# Estimates from a network trained on simulations

Crystal	Theory	Rigid work of separation [J/m²]
ZrTe₂ contact to single-layer ZrS₃	ML-r²SCAN+rVV10	0.27